Machine-learning estimates, not calculations

1. Ga2O3 (C2/m), Na migration by the vacancy mechanism, β-phase, on Ga's site, paired with a vacancy of Ga, charge -5: estimated r2SCAN activation energy for migration 1.91 eV
2. 4H-SiC, first-neighbour pair formed by Cd on the Si sublattice and a vacancy left by a missing C atom: estimated HSE06 complex binding energy for total charge -1 3.19 eV
3. diamond cubic Si, complex of a vacant Si site and a single Pd atom replacing Si at nearest-neighbour separation: ML-predicted HSE06 binding energy evaluated at mid-gap 2.93 eV
4. α-Al2O3, Sc replacing an Al atom beside Fe replacing an Al atom: surrogate HSE06 binding energy for all-neutral constituents 0.14 eV
5. wurtzite GaN (P63mc), Nb_Ga substitutional defect next to Mn on the Ga sublattice: surrogate HSE06 (remark: shallow levels aren't counted) transition level above valence band (+2/+1) 0.71 eV
6. monoclinic HfO2, Na on the Hf site next to Sr in place of one Hf atom: ML-HSE06 (remark: shallow levels aren't counted) distance of the -3/-5 level below the conduction band 3.15 eV
7. bixbyite In2O3, substitutional Ca on the In sublattice paired with W at an In site: surrogate HSE06 binding energy in the neutral charge state 3.34 eV
8. α-quartz SiO2 (P3221), nearest-neighbor pair of a Na_i interstitial and oxygen on the silicon site: ML-HSE06 fixed-charge binding energy (q = +2) -0.3 eV